# Learned estimates of DFT results for real and hypothetical materials (not calculations)

CsCl-type YbRu by ML-r²SCAN → formation energy from the elements -0.04 eV atom⁻¹
Ca3In (P63/mmc, No. 194) by ML-r²SCAN → formation energy from the elements -0.37 eV atom⁻¹
IrVAsTe6 (P222, No. 16) by ML-r²SCAN+rVV10 → formation energy from the elements -0.24 eV atom⁻¹
Mn2CoCu2Rh3 (Fm-3m) by ML-r²SCAN → formation energy from the elements -0.18 eV atom⁻¹
H21Rh3C34NO8 (P-1, No. 2) by ML-r²SCAN+rVV10 → formation energy from the elements -0.20 eV atom⁻¹
Pd8Ga2Te (Imma, No. 74) by ML-r²SCAN → formation energy from the elements -0.43 eV atom⁻¹
KMg4SbTe3 (P-43m, No. 215) by ML-r²SCAN+rVV10 → formation energy from the elements -0.89 eV atom⁻¹
Zr7Cu2Sb6 (P2/m, No. 10) by ML-r²SCAN → formation energy from the elements -0.68 eV atom⁻¹
Ca2Mn3CuGe4 (Pn-3) by ML-r²SCAN → formation energy from the elements -0.42 eV atom⁻¹
MgPd4PtSb (P4/mmm, No. 123) by ML-r²SCAN → formation energy from the elements -0.52 eV atom⁻¹
BeGa2S4 (I-4, No. 82) by ML-r²SCAN → formation energy from the elements -0.94 eV atom⁻¹
Y2MnGaTe5 (Cmc21, No. 36) by ML-r²SCAN+rVV10 → formation energy from the elements -1.06 eV atom⁻¹
Co4Ni7Rh (P-1, No. 2) by ML-r²SCAN → formation energy from the elements 0.01 eV atom⁻¹
KRuF3 (Cmcm, No. 63) by ML-r²SCAN → formation energy from the elements -2.13 eV atom⁻¹
Cu4ZnSi (P4/n, No. 85) by ML-r²SCAN → formation energy from the elements -0.02 eV atom⁻¹
HfAg4Zn5 (P4/mmm) by ML-r²SCAN → formation energy from the elements -0.06 eV atom⁻¹